The numbers that follow are not calculations or measurements: all are machine-learned estimates of what the specified method would give. Some random noise has been added.

For the impurity-modified work of separation for the Ta(110)/rock salt-type TiN(110) interface with 6.8 atoms of nitrogen per square nanometre (remark: not checked against measurements), the ML-DFT (r2SCAN) value is 2.4 J/m2.
System: Ca(111) deposited over an amount of sulfur equivalent to 1.86 ML on Ti-terminated 211 MAX-type Ti<sub>2</sub>AlC(0001) (remark: this method has passed no lab check, and failed one on pairs that react); functional: ML-r2SCAN+rVV10; work of separation (relaxed, with the impurity staying on whichever surface gives the lower energy): 3.2 J/m2.
For reference, the ML-r2SCAN+rVV10 work of separation for Sn(100) on rock salt-type TaC(001) with phosphorus at 10.1 atoms per nm² between them (remark: this method has passed no lab check, and failed one on pairs that react) is 0.8 J/m2.
For the Au(111)-on-CrB-type VB(101) interface carrying a sheet density of 4.4e14 chlorine atoms per cm² (remark: not checked against measurements), ML-DFT (r2SCAN) gives the separation energy per unit area (after relaxation, impurity kept on the side that minimizes the energy) as 0.4 J/m2.
Q: What is the ML-r2SCAN+rVV10 relaxed adhesion energy (work per area to split the interface, minimized over which surface keeps the impurity) for an interface holding 3.2 atoms/nm² of zirconium between Cd(0001) and scheelite-type BaWO<sub>4</sub>(001) (remark: this method failed a lab check: a work of adhesion's change between two substrates)? A: 1.0 J/m2.
As for a film of Ta(110) on wurtzite-type GaN(10-10) with an amount of magnesium equivalent to 0.22 ML at the interface (remark: this method failed its lab check), the relaxed adhesion energy (work per area to split the interface, minimized over which surface keeps the impurity) with ML-r2SCAN+rVV10 comes out at 2.66 J/m2.
The table lists the ML-r2SCAN+rVV10 relaxed separation work (lower of the values for leaving the impurity on the film or on the substrate) for the Ir(111)/orthorhombic perovskite-type CaSnO<sub>3</sub>(001) junction incorporating sulfur at a dose of 3.4e14 cm^-2 (remark: this method failed a lab check: a work of adhesion's change between two substrates) as 0.5 J/m2.
In the case of the TiN(001)-on-sinoite-type Si<sub>2</sub>N<sub>2</sub>O(110) interface carrying fluorine at 8.7 atoms per nm² (remark: not checked against measurements), the relaxed work of adhesion from ML-DFT (r2SCAN) is 0.73 J/m2.
In the ML-r2SCAN+rVV10 description of the Ni(001)/TaN(001) (rock salt type) junction incorporating 0.62 ML of phosphorus (remark: this method has passed no lab check, and failed one on pairs that react), the relaxed separation work is 2.1 J/m2.
[ML-r2SCAN+rVV10] The relaxed work of separation (cost per unit area of detaching the film, with the impurity on the more favourable face) for an interface holding 8.0 atoms/nm² of chlorine between Ir(001) and wurtzite-type ZnO(10-10) (remark: this method failed a lab check: a work of adhesion's change between two substrates) is 0.63 J/m2.
